Predictions of a model fitted to DFT for real and hypothetical materials.

amorphous Ge22.2Ba13W1.9O63 by ML-r²SCAN+rVV10 (remark: a learned potential made the glass) => density 4.88 g/cm³
amorphous B48Si46K6 oxide by ML-r²SCAN+rVV10 (remark: a learned potential made the glass) => density 2.06 g/cm³
amorphous Hf24.7Si4.4Al3Ti1.7O66.2 by ML-r²SCAN+rVV10 (remark: a learned potential made the glass) => density 7.81 g/cm³
amorphous AsSe (atomic ratio As:Se = 21:79) by ML-r²SCAN+rVV10 (remark: a learned potential made the glass) => density 4.31 g/cm³
amorphous SiTeSe (atomic ratio Si:Te:Se = 11:80:9) by ML-r²SCAN+rVV10 (remark: a learned potential made the glass) => density 5.20 g/cm³
amorphous NiNTe (atomic ratio Ni:N:Te = 75:12:13) by ML-DFT (r2SCAN) (remark: a learned potential made the glass) => density 8.22 g/cm³
amorphous FeTiB (atomic ratio Fe:Ti:B = 46:25:29) by ML-DFT (r2SCAN) (remark: a learned potential made the glass) => density 6.18 g/cm³
amorphous NiFeBP (atomic ratio Ni:Fe:B:P = 51:27:6:16) by ML-DFT (r2SCAN) (remark: a learned potential made the glass) => density 7.72 g/cm³
amorphous GeSbTeSe (atomic ratio Ge:Sb:Te:Se = 19:25:15:41) by ML-r²SCAN+rVV10 (remark: a learned potential made the glass) => density 5.16 g/cm³
amorphous Ge14Si45Se41 by ML-r²SCAN+rVV10 (remark: a learned potential made the glass) => density 3.58 g/cm³
amorphous La21.6Ga18.4O60 by ML-r²SCAN+rVV10 (remark: a learned potential made the glass) => density 5.79 g/cm³
amorphous Si27.2Li12.2O60.6 by ML-r²SCAN+rVV10 (remark: a learned potential made the glass) => density 2.31 g/cm³
amorphous Si–Sc–Ta–O–N (15.1 at.% Si, 14.7 at.% Sc, 7 at.% Ta, 50.6 at.% O and 12.7 at.% N) by ML-r²SCAN+rVV10 (remark: a learned potential made the glass) => density 4.41 g/cm³
amorphous GeSbTeS (atomic ratio Ge:Sb:Te:S = 10:15:12:63) by ML-r²SCAN+rVV10 (remark: a learned potential made the glass) => density 3.58 g/cm³
amorphous Sr78Si22 oxide by ML-r²SCAN+rVV10 (remark: a learned potential made the glass) => density 4.22 g/cm³
amorphous Co50In12Zr14Ba24 by ML-DFT (r2SCAN) (remark: a learned potential made the glass) => density 6.15 g/cm³